Machine-learning estimates for real and hypothetical materials

ML-r2SCAN meta-GGA gives the tetragonal PtNi4 (101) surface [#87] a γ_surf of 2.33 J/m².